# Values estimated by a neural network (not first-principles results)

* Ra2PtH6 in Cmce, no. 64: ML-r2SCAN Tr(κL)/3 of the isotopically pure material at 300 K (BTE, r2SCAN functional) 2.72 W m⁻¹ K⁻¹
* Sr2Y9Si14Rh6 in R3m, no. 160: ML-r2SCAN, quasi-harmonic to first order average linear CTE at 300 K (r2SCAN) 9.6 10⁻⁶/K